Compound & Theory & Remark & Work of separation [J/m²] \\
\hline
interface between La(111) and B-terminated Ta2B(001) & ML-r2SCAN+rVV10 & this method failed a lab check & 3.05 \\
interface between Ni(111) and KTaO3(110) & ML-r2SCAN+rVV10 & this method failed a lab check & 1.12 \\
interface between Ir(001) and YVO4(110) & ML-r2SCAN+rVV10 & this method failed a lab check & 1.28 \\
interface between Ir(111) and TaB(111) & ML-r2SCAN+rVV10 & this method failed a lab check & 5.37 \\
W(110) on NaF(001) (rock salt structure) & ML-r2SCAN+rVV10 & this method failed a lab check & 0.42 \\
interface between Li(110) and NbN(001) & ML-r2SCAN+rVV10 & this method failed a lab check & 1.66 \\
interface between Pd(111) and N-terminated ε-TaN-structured TaN(11−21) & ML-r2SCAN+rVV10 & this method failed a lab check & 3.15 \\
Au(111) on YPO4(100) (zircon structure) & ML-r2SCAN+rVV10 & this method failed a lab check & 0.59 \\
interface between V(110) and Nb2C(0001) & ML-r2SCAN+rVV10 & this method failed a lab check & 5.25 \\
interface between Sr(001) and AlF3(01−12) & ML-r2SCAN+rVV10 & this method failed a lab check & 1.10 \\
interface between Ni(111) and NbC(001) & ML-r2SCAN+rVV10 & this method failed a lab check & 3.26 \\
interface between Mg(0001) and Ta-terminated TaB2(0001) & ML-r2SCAN+rVV10 & this method failed a lab check & 2.92 \\
interface between Ag(111) and Si2N2O(110) & ML-r2SCAN+rVV10 & this method failed a lab check & 1.19 \\
interface between Sc(0001) and Ni2B(112) & ML-r2SCAN+rVV10 & this method failed a lab check & 4.35 \\
TiN(001) on K-ended KMgF3(001) (cubic perovskite structure) & ML-r2SCAN+rVV10 & this method failed a lab check & 0.31 \\
interface between Os(0001) and YVO4(100) & ML-r2SCAN+rVV10 & this method failed a lab check & 1.01 \\